# ML estimates for known or invented materials (not simulated directly)

ML-r2SCAN+rVV10 shifted to the HSE06 gap run on monoclinic PbNd2Si2Se8 in Cc finished: Δn(λ → ∞) = 0.057